Surrogate-model predictions

I4/mcm Ta2Si(112) on Fddd InOF(100) by estimated r²SCAN+rVV10 (remark: this method failed a lab check: work of separation) → ideal work of separation 3.3 J m⁻²
Cmcm BaPd(010) on P-3m1 TiSe2(0001) by estimated r²SCAN+rVV10 → ideal work of separation 1.24 J m⁻²